vanadium gallium hydride (V3GaH) in P42/mmc by ML-r²SCAN → B0 151 GPa
dysprosium manganese silicide (DyMnSi) in P4/nmm, Mn–Si antisite pair, charge: 0 by ML-r²SCAN → formation energy of a close antisite pair 2.84 eV
interface between Ni3B and SiGe(110) by ML-r²SCAN → interface energy 0.31 J/m²
TlSe3 in C2/m by ML-r²SCAN → shear modulus μ 6.3 GPa